Formula & Symmetry & System & Method & Remark & Result \\
\hline
CaRh2P & C2/m & - & ML-r²SCAN & - & formation energy -0.94 eV per atom \\
Ga$_2$BN$_3$ & #44 & antisite N on the B sublattice (N$_{\mathrm{B}}$) & ML-r2SCAN with HSE06 band edges & further charges may be stable & transition level above valence band (0/-1) 2.37 eV \\